ML estimates for real and hypothetical materials

| compound | method | electron Schottky barrier [eV] |
|---|---|---|
| CuZn(110) on a La-terminated La$_{2}$SiO$_{5}$(010) substrate | ML-r²SCAN+rVV10 with HSE06 band edges | 2.48 |
| Co(0001) on a LaGaO$_{3}$(120) substrate | ML-r²SCAN+rVV10 with HSE06 band edges | 2.36 |
| CuPd(110) on an Al-terminated LiAlO$_{2}$(101) substrate | ML-r²SCAN+rVV10 with HSE06 band edges | 3.56 |
| TiAl(101) on a ZrSiO$_{4}$(101) substrate | ML-r²SCAN+rVV10 with HSE06 band edges | 2.05 |
| Cr(110) on a SrSnO$_{3}$(001) substrate | ML-r²SCAN+rVV10 with HSE06 band edges | -0.25 |
| Ag(001) on a KTaO$_{3}$(110) substrate | ML-r²SCAN+rVV10 with HSE06 band edges | -0.40 |
| Mg(0001) on an α-cristobalite-structured SiO$_{2}$(001) substrate | ML-r²SCAN+rVV10 with HSE06 band edges | 2.45 |
| Re(0001) on LaOBr(001) (matlockite structure) | ML-r²SCAN+rVV10 with HSE06 band edges | 1.42 |
| Sb(0001) on BaWO4(001) (scheelite structure) | ML-r²SCAN+rVV10 with HSE06 band edges | 2.57 |
| Cu(001) on a ZnWO$_{4}$(010) substrate | ML-r²SCAN+rVV10 with HSE06 band edges | 0.53 |
| Pt(001) on a KTaO$_{3}$(110) substrate | ML-r²SCAN+rVV10 with HSE06 band edges | 0.33 |
| Tl(0001) on Li3PO4(010) (lithiophosphate structure) | ML-r²SCAN+rVV10 with HSE06 band edges | 4.08 |